Machine-learning estimates, not calculations

## Cmce LaOS(110) on P-3m1 La2O2Se(0001)
ML-estimated r2SCAN+rVV10 results
W$_{sep}$: 0.88 J m⁻²

## Hf(0001)–Mo-ended cubic perovskite-structured SrMoO$_{3}$(001) interface
ML-estimated r2SCAN+rVV10 results
remark: this method has passed no lab check, and failed one on pairs that react
W$_{sep}$: 3.79 J m⁻²

## P6/mmm AlB2(0001) on Cmcm Pd3S(111)
ML-estimated r2SCAN+rVV10 results
W$_{sep}$: 4.3 J m⁻²

## half-Heusler ZrCoBi(110)/tetragonal Ba$_{2}$ZrO$_{4}$(001)
ML-estimated r2SCAN+rVV10 results
W$_{sep}$: 1.34 J m⁻²